| Formula | Space group | System | Functional | Remark | Result |
|---|---|---|---|---|---|
| orthorhombic BaSbO$_{2}$Cl | Cmcm | S substitutional on Sb, in the growth that favours it most | ML-r2SCAN with HSE06 band edges | further charges may be stable | formation energy with the Fermi level at midgap 2.09 eV |
| CaO$_{2}$(001) with a CrO$_{2}$(100) overlayer | - | - | ML-r2SCAN+rVV10 with HSE06 band edges | this method failed a lab check | n-type SBH 4.19 eV |
| a-Nb$_{0.58}$W$_{0.42}$O$_{2.71}$ | - | - | ML-r2SCAN with HSE06's shift | a learned potential made the glass; this method failed a lab check | estimated Tauc gap 4.00 eV |
| Li3Mg2UO6 | P-1 | - | ML-DFT (r2SCAN) | - | estimated VBM–CBM gap 1.86 eV |